Estimates, from a fitted model

ML-estimated band gap energy [electron-volts]:
Sr2InSbS5: 2.33
GeO$_{4}$Pr$_{2}$Se: 2.88
Cu$_{3}$DyS$_{3}$: 1.66
TmInO3: 3.75
GeK$_{2}$O$_{6}$Te: 4.09
Ga0.9In0.1As: 1.26
tetragonal ZrNF (zirconium nitride fluoride) [No. 129]: 3.10
GaSb$_{0.1}$P$_{0.9}$: 1.95